Values estimated by a neural network (not first-principles results):

P-4m2 AlInAs2(100) [zincblende (110)] on Pcca BiGaO3(010), fit 3
functional: ML-r2SCAN+rVV10 with HSE06 band edges
conduction offset (film less substrate): 0.22 eV

Ba₇Bi₁₅S₃₄Y₃ (space group P2₁)
functional: ML-r2SCAN meta-GGA
r2SCAN gap without the coupling: 1.52 eV